cubic Ni6Nb2Sc3CsTe13 (P-43m, no. 215) by ML-r²SCAN+rVV10, quasi-harmonic to first order → average linear CTE at 300 K (r2SCAN) 12 ppm/K
AlCu3Ag6PbF29 (P21/c) by ML-DFT (r2SCAN) (remark: without LO-TO splitting) → ω_max(Γ) 617 cm-1
zirconium-nickel-gold-silicon amorphous alloy (56 at.% Zr, 18 at.% Ni, 12 at.% Au and 14 at.% Si) by ML-DFT (r2SCAN) (remark: a learned potential made the glass; the modulus is about 15% above a fully relaxed glass's) → modulus of elasticity 96 GPa
Ge/AlAs0.4375P0.5Sb0.0625 heterostructure, strained to Ge (001) by ML-HSE06 + spin-orbit coupling (remark: this method failed a lab check) → conduction-band edge of AlAs0.4375P0.5Sb0.0625 above that of Ge -0.2 eV
Fd-3m ZrW2(111) on P42/mnm TiO2(110), fit 2 by ML-r²SCAN+rVV10 with HSE06 band edges (remark: this method failed a lab check) → barrier height Φ_Bn 0.3 eV
hexagonal ordered GaSe0.5S0.5 (10-10) surface (P-6m2, no. 187), from the bulk band edges by ML-hybrid DFT (HSE06) → VBM depth below vacuum 5.6 eV
BeCu on 6H-SiC(000-1) by ML-r²SCAN with HSE06 band edges (remark: this method failed a lab check) → barrier height Φ_Bn 1.8 eV
tetragonal GaLa4 (0 0 1) surface (P-42_1c, no. 114) by ML-DFT (r2SCAN) → vacuum work function 2.9 eV
a-Al-Y-Si-O (cation ratio Al:Y:Si = 50:27:23) by an ML model of a learned potential → ρ 3.5 g cm⁻³
tetragonal AuPu (P4/mmm, no. 123) by ML-DFT (r2SCAN) → unscreened plasma frequency 3.5 eV
Nb2PdSe6 in bilayer form by ML-r²SCAN+rVV10 (remark: this method failed a lab check) → work of separation 0.35 J/m2
hexagonal Hf3GeC2 (11-20) surface (P6_3/mmc, no. 194) by an ML model of the study of adsorption in HSE06 (starting from r²SCAN's structures) → hybrid-DFT (HSE06) adsorption energy for *H -0.8 eV
trigonal Ge3TeSe2 (P3m1, no. 156), N-for-Se substitution (NSe), at the defect's most favorable μ limit by ML-r²SCAN+rVV10 with HSE06 band edges (remark: further charges may be stable) → E_form (E_F at midgap) 1.9 eV
β-Al0.5In0.25Ga1.25O3/β-AlIn0.5Ga0.5O3 heterostructure, strained to β-Ga2O3 (010) by an ML model of a dielectric-dependent hybrid + spin-orbit coupling (remark: this method failed a lab check) → conduction-band edge of β-AlIn0.5Ga0.5O3 above that of β-Al0.5In0.25Ga1.25O3 -0.2 eV
YAl3 (P63/mmc), (0001) surface by ML-DFT (r2SCAN) → E_surf 1.3 J/m2
KF(100) (Fm-3m) on Ca4As2O(001) (I4/mmm) by ML-r²SCAN+rVV10 (remark: this method failed a lab check) → work of separation 0.5 J/m2